Estimated by a model fitted to DFT

estimated HSE06 predicts that a K_i interstitial beside a Ge_In substitution in bixbyite In2O3 (Ia-3) has a binding energy (positive if they attract) (between neutral defects) of -0.14 eV.

ML-estimated HSE06 gives a pair made of a Na-for-Si substitution and vanadium at an interstitial site in quartz (SiO2) (P3221, No. 154) a binding energy (positive if they attract) (Na_Si(0) + vanadium_i(+2) → Na_Si–vanadium_i(+2)) of 3.03 eV.